Estimates, from a fitted model

For each compound: ML-estimated ionisation potential [eV]; ML-estimated thermal conductivity [W/mK]; ML-estimated mean atomic volume [Å³]
Zn₁.₃Sn₀.₇N₂: 5.7 24 12.77
H₅In₂SPbN₆Br: 6.3 1.5 13.96
AlGa₇Sb₈: 4.9 12 28.6
H₈C₂S₂I₃BrO₄: 6.7 0.9 17.78
Ca₂.₄Y₁.₆Bi₃: 4.0 1.6 30.8
BBaSF: 4.8 3.0 19.69
SbSe₇HF₆: 6.7 0.75 20.9
Rb3Sb2F9: 7.3 0.8 18.81
Li₀.₉Zn₀.₃Ge₁.₇Ga₀.₁N₃: 6.4 14 11.27
Ne0.6Fe0.4: 7.7 10 13.24
Sb₃W₂Cl₂₁: 7.5 0.74 28.2
Cs₃N: 2.5 0.77 43.8
Ba₀.₉₆Y₀.₀₄SnO₃: 6.7 7.5 13.93
Mg₅SrP₄: 4.9 4.7 21.8
C₁₅Cd₃N₁₃S₁₂Zn₃: 7.3 2.4 19.28
GeH5N2SnBr3: 6.0 1.0 18.41